Estimated by a model fitted to DFT

The Se interstitial [+6] in rhombohedral LaAlO3 was studied in ML-HSE06, where its hopping barrier for long-range diffusion equals 3.31 eV.
A Fe_Sc substitution next to zirconium at a scandium site in cubic Sc2O3 [Ia-3] was studied in ML-predicted HSE06, where its stabilization energy of the pair in Fe_Sc(+2) + Zr_Sc(+1) → Fe_Sc–Zr_Sc(+3) equals -0.42 eV.
The nearest-neighbour pair of a single Na atom replacing Al and O occupying one Al site in α-Al2O3 was studied in estimated HSE06, where its binding energy of the complex formed via Na_Al(0) + O_Al(+1) → Na_Al–O_Al(+1) equals 2.64 eV.
Within estimated HSE06, Ta on Cd's site next to W on Cd's site in zinc-blende CdTe is found to have a binding energy of the +1 complex of 0.17 eV.
P_Al–V_Al pair with charge -1 in wurtzite AlN was studied in ML-r2SCAN, where its hopping barrier for long-range diffusion equals 3.51 eV.
Within ML-estimated HSE06, interstitially diffusing Sc with charge +1 in ZrO2 [P42/nmc] (tetragonal) is found to have a rate-limiting migration barrier of 1.94 eV.
Within ML-estimated r2SCAN, Hf interstitial in the +2 charge state in GaAs (zinc-blende) is found to have a hopping barrier for long-range diffusion of 1.74 eV.
The 1NN complex of a single Mn atom replacing Hf with the Si_O substitutional defect in m-HfO2 was studied in ML-HSE06 (remark: shallow levels aren't counted), where its +4/+3 level, VBM-referenced equals 1.98 eV.
Within ML-predicted HSE06, one B atom in place of a host N atom adjacent to the Cl-on-N substitution in h-BN [P63/mmc] is found to have a pair binding energy at total charge 0 of 3.04 eV.
Within estimated HSE06, Al migration by the interstitial mechanism in InP [F-43m] (zinc-blende, charge +1) is found to have a rate-limiting migration barrier of 1.28 eV.
Ga-site Lu with an adjacent Ga vacancy [-3] in GaSb (zinc-blende) was studied in ML-predicted r2SCAN, where its diffusion barrier equals 2.04 eV.
Within estimated HSE06, the Ba_Ge-P_Ge pair in germanium (remark: shallow levels aren't counted) is found to have a transition level above valence band (0/-1) of 0.45 eV.
Within surrogate HSE06, a complex of Zn at a Si site and the C vacancy in 3C-SiC is found to have an energy gain upon Zn_Si(-1) + v_C(+2) → Zn_Si–v_C(+1) of 2.47 eV.
Bi on Cu moving with a neighbouring V_Cu in Cu [Fm-3m] (fcc) was studied in surrogate r2SCAN, where its activation energy for migration equals 0.97 eV.
Within ML-HSE06, S on O's site next to interstitial Be in α-quartz SiO2 is found to have a binding energy with pair and constituents neutral of 0.35 eV.
Within surrogate HSE06, interstitial H next to interstitial Na in wurtzite ZnO is found to have an equilibrium binding energy at the conduction band's bottom of -0.31 eV.